Estimated by a model fitted to DFT

[ML-predicted r²SCAN+rVV10] Fm-3m HoS(100) on R-3m MgCN2(11-20) (remark: this method failed a lab check: work of separation): ideal work of separation (W_sep) = 0.81 J m⁻²
[ML-predicted r²SCAN+rVV10] marcasite-type CuSe₂(001) grown on hexagonal TaS₂(0001): ideal work of separation (W_sep) = 0.34 J m⁻²
[ML-predicted r²SCAN+rVV10] fcc Al(100) grown on orthorhombic Cd₂GeAs₄(001) (remark: this method failed a lab check: work of separation): ideal work of separation (W_sep) = 0.94 J m⁻²
[ML-predicted r²SCAN+rVV10] P6/mmm TiB2(10-11) on Fm-3m Au(100): ideal work of separation (W_sep) = 2.88 J m⁻²